Machine-learning estimates, not calculations

wurtzite BeO (P6₃mc), N at the O position complexed with a Be monovacancy | ML-HSE06 | pair binding energy for N_O⁰ + V_Be⁰ -> (N_O–V_Be)⁰ (energy released on pairing): 2.8 eV
Si, substitutional Ag dopant complexed with a substitutional Pd dopant | ML-HSE06 | pair binding energy for Ag_Si⁰ + Pd_Si⁺ -> (Ag_Si–Pd_Si)⁺ (energy released on pairing): 1.55 eV
rutile GeO₂, Ta at the Ge position complexed with Y at the Ge position | ML-HSE06 (remark: shallow levels aren't counted) | (+/0) level relative to the valence band maximum: 0.35 eV
bixbyite Sc₂O₃, Si at the O position complexed with Sn at the Sc position | ML-predicted HSE06 | pair binding energy for Si_O²⁺ + Sn_Sc⁺ -> (Si_O–Sn_Sc)³⁺ (energy released on pairing): 0.46 eV
cubic ZrN (Fm-3m), migration of the Ca_Zr–V_Zr pair, rock-salt | surrogate r2SCAN | migration barrier: 3.72 eV
Nb, migration of the As_Nb–V_Nb pair | ML-predicted r2SCAN | migration barrier: 1.07 eV
ZnO, O monovacancy complexed with interstitial Co | surrogate HSE06 | pair binding energy for neutral defects (energy released on pairing): 0.32 eV
CuAu-I ordered In₀.₅Ga₀.₅As, Ge at the Ga position complexed with an In monovacancy, ordered alloy structure | ML-estimated HSE06 | pair binding energy for Ge_Ga⁺ + V_In⁻ -> (Ge_Ga–V_In)⁰ (energy released on pairing): 0.38 eV
rutile TiO₂, Cu at the Ti position complexed with an O monovacancy | surrogate HSE06 | pair binding energy for Fermi level at the host's own trapped hole's level (energy released on pairing): 0.63 eV
tetragonal HfSiO₄ (I4₁/amd), migration of the Se_O–V_O pair, zircon-type, charge state 0 | surrogate HSE06 | migration barrier: 4.38 eV
tetragonal ZrSiO₄ (I4₁/amd), P at the Si position complexed with W at the Si position | surrogate HSE06 (remark: shallow levels aren't counted) | (−/2−) level relative to the valence band maximum: 6.01 eV
monoclinic HfO2 (P21/c), Te on O's site next to Y on Hf's site | ML-estimated HSE06 | pair binding energy for neutral defects (energy released on pairing): 1.99 eV
A-La₂O₃, W at the La position complexed with the O self-interstitial | surrogate HSE06 (remark: shallow levels aren't counted) | (3−/4−) level relative to the valence band maximum: 4.97 eV
InP, interstitial Pt diffusion, charge state 0 | estimated HSE06 | migration barrier: 0.74 eV
monoclinic InGaZnO₄ (P2/m), interstitial Ta diffusion, ordered crystalline, charge state +2 | surrogate r2SCAN | migration barrier: 1.1 eV
beta-Ga₂O₃ (C2/m), La at the Ga position complexed with Mo at the Ga position | ML-HSE06 | pair binding energy for Fermi level at the host's own trapped hole's level (energy released on pairing): -0.19 eV